Surrogate-model predictions for possibly hypothetical materials (not simulated directly).

Compound	Functional	Remark	Result
GaAs$_{0.0625}$Sb$_{0.9375}$–In$_{0.6875}$Al$_{0.3125}$As$_{0.625}$P$_{0.375}$ heterointerface, strained to InP (001)	ML-HSE06 + SOC	this method failed a lab check	valence-band offset (GaAs$_{0.0625}$Sb$_{0.9375}$ minus In$_{0.6875}$Al$_{0.3125}$As$_{0.625}$P$_{0.375}$) 1.10 eV
Al0.125Ga0.875As/In0.0625Al0.9375As0.0625P0.9375 on GaAs(001)	ML-HSE06 + SOC	this method failed a lab check	valence-band offset (Al$_{0.125}$Ga$_{0.875}$As minus In$_{0.0625}$Al$_{0.9375}$As$_{0.0625}$P$_{0.9375}$) 0.79 eV
GaAs–In$_{0.125}$Al$_{0.375}$Ga$_{0.5}$As$_{0.75}$Sb$_{0.25}$ heterointerface, strained to GaAs (001)	ML-HSE06 + SOC	this method failed a lab check	valence-band offset (GaAs minus In$_{0.125}$Al$_{0.375}$Ga$_{0.5}$As$_{0.75}$Sb$_{0.25}$) -0.26 eV
In$_{0.375}$Ga$_{0.625}$As$_{0.4375}$Sb$_{0.5625}$–In$_{0.6875}$Ga$_{0.3125}$As$_{0.5}$P$_{0.5}$ heterointerface, strained to ZnTe (001)	ML-HSE06 + SOC	this method failed a lab check	valence-band offset (In$_{0.375}$Ga$_{0.625}$As$_{0.4375}$Sb$_{0.5625}$ minus In$_{0.6875}$Ga$_{0.3125}$As$_{0.5}$P$_{0.5}$) 0.45 eV
In0.3125Ga0.6875As0.375Sb0.625/In0.3125Al0.6875As0.875P0.125 on InP(001)	ML-HSE06 + SOC	this method failed a lab check	valence-band offset (In$_{0.3125}$Ga$_{0.6875}$As$_{0.375}$Sb$_{0.625}$ minus In$_{0.3125}$Al$_{0.6875}$As$_{0.875}$P$_{0.125}$) 0.97 eV
Al$_{0.125}$Ga$_{0.875}$Sb–In$_{0.25}$Ga$_{0.75}$As$_{0.6875}$Sb$_{0.3125}$ heterointerface, strained to In$_{0.625}$Al$_{0.375}$As (110)	ML-HSE06 + SOC	this method failed a lab check	valence-band offset (Al$_{0.125}$Ga$_{0.875}$Sb minus In$_{0.25}$Ga$_{0.75}$As$_{0.6875}$Sb$_{0.3125}$) 0.47 eV
GaSb/In0.25Al0.75As0.1875Sb0.8125 on AlAs0.125Sb0.875(001)	ML-HSE06 + SOC	this method failed a lab check	valence-band offset (GaSb minus In$_{0.25}$Al$_{0.75}$As$_{0.1875}$Sb$_{0.8125}$) 0.39 eV
In$_{0.0625}$Ga$_{0.9375}$As–Al$_{0.1875}$Ga$_{0.8125}$P heterointerface, strained to GaP (001)	ML-HSE06 + SOC	this method failed a lab check	valence-band offset (In$_{0.0625}$Ga$_{0.9375}$As minus Al$_{0.1875}$Ga$_{0.8125}$P) 0.88 eV
In$_{0.8125}$Al$_{0.1875}$As–In$_{0.9375}$Al$_{0.0625}$As$_{0.125}$P$_{0.875}$ heterointerface, strained to InP (001)	ML-HSE06 + SOC	this method failed a lab check	valence-band offset (In$_{0.8125}$Al$_{0.1875}$As minus In$_{0.9375}$Al$_{0.0625}$As$_{0.125}$P$_{0.875}$) 0.39 eV
GaSb–Al$_{0.9375}$Ga$_{0.0625}$As$_{0.9375}$P$_{0.0625}$ heterointerface, strained to GaAs (001)	ML-HSE06 + SOC	this method failed a lab check	valence-band offset (GaSb minus Al$_{0.9375}$Ga$_{0.0625}$As$_{0.9375}$P$_{0.0625}$) 1.73 eV
In0.0625Ga0.9375As/In0.875Al0.0625Ga0.0625P on In0.625Al0.375As(001)	ML-HSE06 + SOC	this method failed a lab check	valence-band offset (In$_{0.0625}$Ga$_{0.9375}$As minus In$_{0.875}$Al$_{0.0625}$Ga$_{0.0625}$P) 0.57 eV
Al$_{0.4375}$Ga$_{0.5625}$As–Si$_{0.875}$Ge$_{0.125}$ heterointerface, strained to GaAs (001)	ML-HSE06 + SOC	this method failed a lab check	valence-band offset (Al$_{0.4375}$Ga$_{0.5625}$As minus Si$_{0.875}$Ge$_{0.125}$) -0.22 eV
Zn0.0625Cd0.9375Se/In0.875Ga0.125P on GaSb(110)	ML-HSE06 + SOC	this method failed a lab check	valence-band offset (Zn$_{0.0625}$Cd$_{0.9375}$Se minus In$_{0.875}$Ga$_{0.125}$P) -0.56 eV
Al$_{0.5}$Ga$_{0.5}$Sb–In$_{0.75}$Al$_{0.25}$As$_{0.75}$Sb$_{0.25}$ heterointerface, strained to AlSb (110)	ML-HSE06 + SOC	this method failed a lab check	valence-band offset (Al$_{0.5}$Ga$_{0.5}$Sb minus In$_{0.75}$Al$_{0.25}$As$_{0.75}$Sb$_{0.25}$) 0.25 eV
CdS–In$_{0.75}$Ga$_{0.25}$As$_{0.875}$P$_{0.125}$ heterointerface, strained to AlAs$_{0.5625}$Sb$_{0.4375}$ (001)	ML-HSE06 + SOC	this method failed a lab check	valence-band offset (CdS minus In$_{0.75}$Ga$_{0.25}$As$_{0.875}$P$_{0.125}$) -1.37 eV
Si$_{0.71875}$Ge$_{0.15625}$Sn$_{0.125}$–AlAs$_{0.5}$P$_{0.5}$ heterointerface, strained to Si$_{0.875}$Sn$_{0.125}$ (001)	ML-HSE06 + SOC	this method failed a lab check	valence-band offset (Si$_{0.71875}$Ge$_{0.15625}$Sn$_{0.125}$ minus AlAs$_{0.5}$P$_{0.5}$) 0.90 eV
In$_{0.5}$Al$_{0.5}$As–Al$_{0.875}$Ga$_{0.125}$As$_{0.4375}$Sb$_{0.5625}$ heterointerface, strained to GaAs$_{0.0625}$Sb$_{0.9375}$ (001)	ML-HSE06 + SOC	this method failed a lab check	valence-band offset (In$_{0.5}$Al$_{0.5}$As minus Al$_{0.875}$Ga$_{0.125}$As$_{0.4375}$Sb$_{0.5625}$) -0.22 eV
In$_{0.6875}$Ga$_{0.3125}$P–In$_{0.125}$Al$_{0.75}$Ga$_{0.125}$As$_{0.625}$Sb$_{0.375}$ heterointerface, strained to InP (001)	ML-HSE06 + SOC	this method failed a lab check	valence-band offset (In$_{0.6875}$Ga$_{0.3125}$P minus In$_{0.125}$Al$_{0.75}$Ga$_{0.125}$As$_{0.625}$Sb$_{0.375}$) -0.36 eV
In$_{0.75}$Al$_{0.25}$As$_{0.375}$Sb$_{0.625}$–In$_{0.375}$Ga$_{0.625}$Sb heterointerface, strained to InAs$_{0.5}$P$_{0.5}$ (001)	ML-HSE06 + SOC	this method failed a lab check	valence-band offset (In$_{0.75}$Al$_{0.25}$As$_{0.375}$Sb$_{0.625}$ minus In$_{0.375}$Ga$_{0.625}$Sb) -0.31 eV
InP–In$_{0.6875}$Al$_{0.3125}$As$_{0.625}$P$_{0.375}$ heterointerface, strained to AlAs$_{0.25}$Sb$_{0.75}$ (110)	ML-HSE06 + SOC	this method failed a lab check	valence-band offset (InP minus In$_{0.6875}$Al$_{0.3125}$As$_{0.625}$P$_{0.375}$) -0.13 eV
Zn$_{0.0625}$Cd$_{0.9375}$Te–Al$_{0.1875}$Ga$_{0.8125}$As$_{0.0625}$Sb$_{0.9375}$ heterointerface, strained to GaSb (001)	ML-HSE06 + SOC	this method failed a lab check	valence-band offset (Zn$_{0.0625}$Cd$_{0.9375}$Te minus Al$_{0.1875}$Ga$_{0.8125}$As$_{0.0625}$Sb$_{0.9375}$) -0.46 eV
AlN–In$_{0.125}$Al$_{0.4375}$Ga$_{0.4375}$N heterointerface, strained to Al$_{0.1875}$Ga$_{0.8125}$N (0001)	ML-HSE06 + SOC	this method failed a lab check	valence-band offset (AlN minus In$_{0.125}$Al$_{0.4375}$Ga$_{0.4375}$N) -0.44 eV
In$_{0.4375}$Ga$_{0.5625}$As$_{0.625}$P$_{0.375}$–AlAs$_{0.9375}$P$_{0.0625}$ heterointerface, strained to GaAs (001)	ML-HSE06 + SOC	this method failed a lab check	valence-band offset (In$_{0.4375}$Ga$_{0.5625}$As$_{0.625}$P$_{0.375}$ minus AlAs$_{0.9375}$P$_{0.0625}$) 0.54 eV
Zn0.875Cd0.125Se/Hg0.125Zn0.625Mg0.25Se on ZnS0.5Te0.5(001)	ML-HSE06 + SOC	this method failed a lab check	valence-band offset (Zn$_{0.875}$Cd$_{0.125}$Se minus Hg$_{0.125}$Zn$_{0.625}$Mg$_{0.25}$Se) 0.09 eV
GaAs$_{0.625}$Sb$_{0.375}$–AlSb heterointerface, strained to In$_{0.875}$Al$_{0.125}$As (001)	ML-HSE06 + SOC	this method failed a lab check	valence-band offset (GaAs$_{0.625}$Sb$_{0.375}$ minus AlSb) 0.20 eV
In0.3125Ga0.6875P/Al0.5Ga0.5P on InP(001)	ML-HSE06 + SOC	this method failed a lab check	valence-band offset (In$_{0.3125}$Ga$_{0.6875}$P minus Al$_{0.5}$Ga$_{0.5}$P) 0.14 eV
Al$_{0.375}$Ga$_{0.625}$Sb–InSb heterointerface, strained to InP (001)	ML-HSE06 + SOC	this method failed a lab check	valence-band offset (Al$_{0.375}$Ga$_{0.625}$Sb minus InSb) -0.44 eV
Al$_{0.1875}$Ga$_{0.8125}$As$_{0.875}$P$_{0.125}$–GaAs$_{0.125}$P$_{0.875}$ heterointerface, strained to InAs (110)	ML-HSE06 + SOC	this method failed a lab check	valence-band offset (Al$_{0.1875}$Ga$_{0.8125}$As$_{0.875}$P$_{0.125}$ minus GaAs$_{0.125}$P$_{0.875}$) 0.05 eV
In0.375Ga0.625As0.3125P0.6875/GaAs on GaAs(001)	ML-HSE06 + SOC	this method failed a lab check	valence-band offset (In$_{0.375}$Ga$_{0.625}$As$_{0.3125}$P$_{0.6875}$ minus GaAs) -0.26 eV
Al0.875Ga0.125Sb/In0.1875Al0.8125P0.0625Sb0.9375 on GaSb(001)	ML-HSE06 + SOC	this method failed a lab check	valence-band offset (Al$_{0.875}$Ga$_{0.125}$Sb minus In$_{0.1875}$Al$_{0.8125}$P$_{0.0625}$Sb$_{0.9375}$) -0.03 eV
AlP0.1875Sb0.8125/GaP0.125Sb0.875 on InAs(110)	ML-HSE06 + SOC	this method failed a lab check	valence-band offset (AlP$_{0.1875}$Sb$_{0.8125}$ minus GaP$_{0.125}$Sb$_{0.875}$) -0.51 eV
Al$_{0.5}$Ga$_{0.5}$As$_{0.125}$Sb$_{0.875}$–InP heterointerface, strained to InP (001)	ML-HSE06 + SOC	this method failed a lab check	valence-band offset (Al$_{0.5}$Ga$_{0.5}$As$_{0.125}$Sb$_{0.875}$ minus InP) 1.01 eV